Machine-learning estimates, not calculations

Within ML-estimated hybrid DFT (HSE06), a pair made of Hf-site Ta and Hf-site C (Ta_Hf–C_Hf) in HfO2 (space group No. 29) (remark: shallow levels aren't counted) is found to have a double donor level (2+/+) above E_v of 0.84 eV. A pair made of Al-site Mn and Al-site Mg (Mn_Al–Mg_Al) in theta-Al2O3 was studied in ML-hybrid DFT (HSE06) (remark: shallow levels aren't counted), where its acceptor level (0/-) above E_v equals 2.33 eV. A pair made of Co at an interstitial site and a substitutional As dopant (Co_i–As_Si) in Si-I was studied in estimated hybrid DFT (HSE06) (remark: shallow levels aren't counted), where its donor level (+/0) above E_v equals 0.85 eV. Within surrogate hybrid DFT (HSE06), a pair made of Si-site Ge and C-site Ga (Ge_Si–Ga_C) in 4H-SiC (remark: shallow levels aren't counted) is found to have an acceptor level (0/-) above E_v of 1.29 eV. Within ML-hybrid DFT (HSE06), Sr on Ga's site next to interstitial Fe in wurtzite GaN (space group P63mc) (remark: shallow levels aren't counted) is found to have a double donor level (2+/+) above E_v of 0.58 eV.